Predictions of a model fitted to DFT for materials that may not exist (not first-principles results).

Formula, Space group, Case, Theory, Remark, Result
"Cmcm YGe(001) on F-43m AlSb(110), fit 3", -, -, ML-r²SCAN+rVV10 with HSE06 band edges, this method failed a lab check, electron barrier 0.94 eV
Ni₃Si/4H-SiC(0001) Schottky contact, -, -, ML-r²SCAN with HSE06 band edges, this method failed a lab check, electron barrier 1.57 eV
amorphous Nb80Mo16Sc4 oxide, -, -, ML-r²SCAN+rVV10, a learned potential made the glass, Young's modulus 60 GPa
GdTaO₄, #15, -, ML-r2SCAN meta-GGA, -, mean linear thermal expansion at 300 K 8.8 ppm/K
C15H13BrN2O, P21, "C vacancy, in the growth that favours it most", ML-r²SCAN with HSE06 band edges, further charges may be stable, formation energy with Fermi level in mid gap 0.49 eV
amorphous C81H19 at 2.819 g/cm³, -, -, ML-r²SCAN+rVV10, a learned potential made the glass, formation energy 0.46 eV/atom
crystalline Hf₃WN₄/SiO₂ stack, -, -, ML-r2SCAN meta-GGA, a learned potential made the glass, unrelaxed work of separation 0.59 J/m²
CsInTe₄, #5, temperature: 300, ML-r²SCAN+rVV10, -, mean lattice thermal conductivity with one isotope of each element at 300 K by the Boltzmann equation in r2SCAN 0.42 W/(m K)